Q: What does ML-r2SCAN give for Sc2In24Sn4Au3 (space group C2/m)?
A: The interband ε$_2$ at 0.75 eV is 116.